Estimates for ideal, clean interfaces

tetragonal TiGa₃ (101)/cubic Cs₂PtCl₆ (110) interface by estimated r²SCAN+rVV10 (remark: this method failed a lab check: work of separation) => work of separation 1 J/m²
bcc Na (110)/hexagonal SrAg₅ (11-21) interface by estimated r²SCAN+rVV10 => work of separation 1 J/m²
Fm-3m Pd(100) on R-3m RbHoS2(11-20) by estimated r²SCAN+rVV10 (remark: this method failed a lab check: work of separation) => work of separation 1.6 J/m²
Pnnm CuSe2(010) on Cmce CoGe2(111) by estimated r²SCAN+rVV10 => work of separation 1 J/m²
scheelite-type CaZnF₄ (112)/orthorhombic Ag₃AsS₄ (010) interface by estimated r²SCAN+rVV10 => work of separation 0.5 J/m²
rhombohedral Ni₃Se₂ (10-11)/cubic Rb₂O (111) interface by estimated r²SCAN+rVV10 (remark: this method failed a lab check: work of separation) => work of separation 0.5 J/m²
tetragonal CuMnAs (100)/CaCu5-type YCo₅ (0001) interface by estimated r²SCAN+rVV10 => work of separation 3.4 J/m²
P4/nmm Ba2OTe(001) on P21/c TaON(100) by estimated r²SCAN+rVV10 => work of separation 0.8 J/m²
rhombohedral PdCoO₂ (0001)/cubic RhSi (111) interface by estimated r²SCAN+rVV10 => work of separation 4.4 J/m²
olivine-type Ca₂GeO₄ (101)/cubic Li₂S (111) interface by estimated r²SCAN+rVV10 => work of separation 1.3 J/m²
tetragonal CuMnAs (100)/rhombohedral RbSmSe₂ (0001) interface by estimated r²SCAN+rVV10 (remark: this method failed a lab check: work of separation) => work of separation 0.3 J/m²
Fd-3m YPt2(111) on P3221 SiO2(10-10) by estimated r²SCAN+rVV10 (remark: this method failed a lab check: work of separation) => work of separation 3.9 J/m²
hexagonal VP (10-10)/CrB-type TaB (001) interface by estimated r²SCAN+rVV10 => work of separation 3.1 J/m²
cubic CsF (110)/orthorhombic SrZnO₂ (001) interface by estimated r²SCAN+rVV10 => work of separation 1.1 J/m²
orthorhombic Ca₃SiO (001)/pyrite-type RuTe₂ (110) interface by estimated r²SCAN+rVV10 => work of separation 1.6 J/m²
cubic ErNiSb (110)/orthorhombic OsP₂ (010) interface by estimated r²SCAN+rVV10 => work of separation 2.1 J/m²